Estimates from a network trained on simulations for materials that may not exist.

## Cd3As2O8 in P21/c, indium replacing cadmium (In(Cd)), in the growth that favours it most
ML-r2SCAN with HSE06 band edges results
remark: further charges may be stable
formation energy with Fermi level in mid gap: -0.73 eV

## ScLiS2 in P3m1, ruthenium replacing lithium (Ru(Li))
an ML model of the study of a defect (r2SCAN+rVV10, against HSE06's band edges) results
remark: further charges may be stable
defect's formation energy in mid-gap, under the growth that favours it: 1.51 eV

## Ba2Si5N8 in Pmn21, hydrogen interstitial defect (H(i)), in the growth that favours it most
ML-r2SCAN with HSE06 band edges results
remark: further charges may be stable
formation energy with Fermi level in mid gap: 1.32 eV

## AgP15 in P-1, tin replacing phosphorus (Sn(P))
an ML model of the study of a defect (r2SCAN+rVV10, against HSE06's band edges) results
remark: further charges may be stable
defect's formation energy in mid-gap, under the growth that favours it: 0.92 eV